Estimates, from a fitted model

Columns: ML-estimated band gap [eV]; ML-estimated high-frequency dielectric constant; ML-estimated characteristic Debye temperature [kelvin]; ML-estimated fusion temperature [kelvin]; ML-estimated low-frequency dielectric constant
N₂TeS₂Br₂ (P2₁/c) = 2.08 5.4 146 410 9
Rb2PCu2Se4 = 2.17 5.4 182 1000 9
In1.7Ga0.3Se3 = 1.92 6.6 189 1200 12
NaInTi₂O₆ = 3.49 4.52 543 1700 36
Rb₂Cu(SeO₃)₂ = 2.76 3.05 236 870 6.9
Li₀.₁₅TaAg₀.₈₅S₃ (Pnma) = 1.07 11.7 245 1300 43
Hg₀.₄₁Mn₀.₅₉Ga₂Se₄ = 2.11 7.0 215 1200 11
CuSb₂MoO₇ = 1.71 6.1 297 1000 24